A fitted model's guesses for real and hypothetical materials (not simulated directly).

Q: What does an ML model of the study of adsorption in HSE06 (starting from r2SCAN+rVV10's structures) give for the (10-10) face of hexagonal Ga$_{2}$S$_{3}$ (P6$_{1}$22, #178)?
A: The energy of adsorption of CO from the Heyd–Scuseria–Ernzerhof (HSE06) functional is -0.36 eV.